# ML estimates for materials that may not exist

Within ML-r2SCAN on a learned potential's paths, migration of the palladium interstitial in intermetallic FePd3 in I4/mmm, #139 (path: the easiest) is found to have a migration energy of 0.22 eV. the interface of CaHfO3 with BaxSr1−xTiO3 (x = 0.5) on LaSc0.5In0.5O3(001) was studied in an ML model of a dielectric-dependent hybrid+SOC (remark: this method failed a lab check), where its conduction band offset Ec(Ba0.5Sr0.5TiO3) − Ec(CaHfO3) equals -2.65 eV. a film of α-GaF3(11-20) on B3 AlSb(110) was studied in ML-r2SCAN+rVV10 with HSE06 band edges, where its valence band offset Ev(GaF3) − Ev(AlSb) equals -6.25 eV. Within ML-r2SCAN, a (1 0 5) slab of intermetallic Y7Ti2AlNi28 in Imma, #74 is found to have an adsorption energy of CO calculated with the r²SCAN functional of -2.52 eV. Within ML-r2SCAN, amorphous Si59Ta33Y8 oxynitride with 40% N (remark: a learned potential made the glass) is found to have a per-atom formation energy of -2.14 eV/atom. An isolated Ga solute atom in Hf in P63/mmc, #194 was studied in ML-r2SCAN, where its heat of solution with respect to the pure elemental solute equals -0.61 eV. Within ML-r2SCAN, a (3 1 1) slab of vanadium arsenide V3As4 in Fd-3m, #227 is found to have a work function Φ of 4.78 eV. SrZrSiO5 in C2/c, #15 was studied in ML-HSE06, where its estimated VBM–CBM gap equals 6.07 eV.